Surrogate-model predictions

rhombohedral NaRhO2(10-14) on tetragonal NdOCl(001) | ML-estimated r²SCAN+rVV10 | interfacial work of separation: 0.56 J m⁻²
Fe(110)–NaCl(001) (rock salt type) interface | ML-estimated r²SCAN+rVV10 (remark: this method failed a lab check: a work of adhesion's change between two substrates) | interfacial work of separation: 0.48 J m⁻²
trigonal Zr5Te6(10-11) on cubic ZnTe(100) | ML-estimated r²SCAN+rVV10 (remark: this method failed a lab check: work of separation) | interfacial work of separation: 0.45 J m⁻²
cubic Mo(110) on orthorhombic Ca3GeO(110) | ML-estimated r²SCAN+rVV10 (remark: this method failed a lab check: work of separation) | interfacial work of separation: 2.1 J m⁻²
cubic ZrC(100) on tetragonal TaTe4(100) | ML-estimated r²SCAN+rVV10 | interfacial work of separation: 0.84 J m⁻²
Fm-3m Pd(110) on R-3m Ti5Al2C3(0001) | ML-estimated r²SCAN+rVV10 | interfacial work of separation: 5.29 J m⁻²
cubic Pd13Te3(100) on rhombohedral Ca2AsI(10-14) | ML-estimated r²SCAN+rVV10 (remark: this method failed a lab check: work of separation) | interfacial work of separation: 1.58 J m⁻²
hexagonal Zr5Al3C(10-11) on hexagonal TaB2(10-11) | ML-estimated r²SCAN+rVV10 | interfacial work of separation: 3.05 J m⁻²
CoAl(110)–TiC(110) (rock salt type) interface | ML-estimated r²SCAN+rVV10 (remark: this method has passed no lab check, and failed one on pairs that react) | interfacial work of separation: 4.15 J m⁻²
orthorhombic HfTe5(010) on hexagonal Zr5Ge3(0001) | ML-estimated r²SCAN+rVV10 | interfacial work of separation: 1.86 J m⁻²
rhombohedral KDyS2(10-14) on cubic SrF2(110) | ML-estimated r²SCAN+rVV10 | interfacial work of separation: 0.86 J m⁻²
Fm-3m Rh(111) on F-43m ZnSe(110) | ML-estimated r²SCAN+rVV10 (remark: this method failed a lab check: work of separation) | interfacial work of separation: 1.69 J m⁻²